Surrogate-model predictions

V3Ge(111) [Pm-3n]/AgScSe2(10-10) [P-3m1] interface by ML-estimated r2SCAN+rVV10 (remark: this method failed a lab check: work of separation) → work of separation 2.5 J/m²
BiSe2(100) [C2/m]/LaOF(100) [P4/nmm] interface by ML-estimated r2SCAN+rVV10 → work of separation 0.7 J/m²
Ti6Ge5(011) [Ibam]/CaI2(0001) [P-3m1] interface by ML-estimated r2SCAN+rVV10 (remark: this method failed a lab check: work of separation) → work of separation 0.3 J/m²
R-3m PtCoO2(0001) on Pm-3m HoHg(110) by ML-estimated r2SCAN+rVV10 → work of separation 5 J/m²
Ta5Si3(110) [I4/mcm]/RuAl(110) [Pm-3m] interface by ML-estimated r2SCAN+rVV10 → work of separation 4.6 J/m²
Mg(10-10) [P63/mmc]/Ru5Si3(010) [Pbam] interface by ML-estimated r2SCAN+rVV10 → work of separation 2.8 J/m²
P-3m1 SiTe2(0001) on P63/mmc BaAgP(10-10) by ML-estimated r2SCAN+rVV10 (remark: this method failed a lab check: work of separation) → work of separation 0.6 J/m²
ZrAl3(101) [I4/mmm]/VB(010) [Cmcm] interface by ML-estimated r2SCAN+rVV10 → work of separation 4.1 J/m²
LiRhO2(0001) [R-3m]/Cu3PSe4(110) [Pmn21] interface by ML-estimated r2SCAN+rVV10 → work of separation 0.5 J/m²
ScGe2(010) [Cmcm]/WSi2(110) [I4/mmm] interface by ML-estimated r2SCAN+rVV10 → work of separation 3 J/m²
Pb(111) [Fm-3m]/NiS(02-21) [R3m] interface by ML-estimated r2SCAN+rVV10 → work of separation 1.2 J/m²
P6/mmm TaB2(10-11) on Fm-3m Na2O(110) by ML-estimated r2SCAN+rVV10 (remark: this method failed a lab check: work of separation) → work of separation 1.2 J/m²